According to ML-r2SCAN, Au$_{7}$Pd$_{7}$MgCa$_{2}$ [No. 200] has an E$_{f}$ of -0.47 eV per atom.